# Predictions of a model fitted to DFT for possibly hypothetical materials

Calculations on orthorhombic Ti<sub>2</sub>SnO<sub>5</sub> [Pmmn, no. 59] with ML-r2SCAN yield a hole mass of 1.35 m_0.

With ML-r2SCAN, we obtain for glassy Ta<sub>16.7</sub>Si<sub>12.3</sub>B<sub>1.9</sub>O<sub>69.1</sub> (remark: a learned potential made the glass) a zero-frequency dielectric constant of 9.7.

Calculations on amorphous Te55S33Ta9B3 oxide with ML-r2SCAN+rVV10 (remark: a learned potential made the glass) yield a ρ of 4.95 g cm⁻³.

With ML-r2SCAN, we obtain for the orthorhombic LiYSc<sub>2</sub>S<sub>4</sub>(0 1 0) surface [Cmmm, no. 65] a specific surface energy of 0.60 J/m^2.

Calculations on monoclinic YZr<sub>2</sub>Pt<sub>3</sub>Sb<sub>3</sub>Te [Cc, no. 9] with ML-r2SCAN yield an electron band mass of 0.71 m_0.

Calculations on glassy GaGeS (atomic ratio Ga:Ge:S = 37:12:51) with an ML model of a learned potential yield a ρ of 3.57 g cm⁻³.

Calculations on the monoclinic LiNdMo<sub>2</sub>O<sub>8</sub>(1 0 0) surface [P2/c, no. 13] with ML-r2SCAN (remark: 4f levels left out) yield an ionization potential of 7.66 eV.

With ML-PBE0, we obtain for cubic beryllium difluoride (BeF<sub>2</sub>) [I-43m, no. 217] a static k value of 3.62.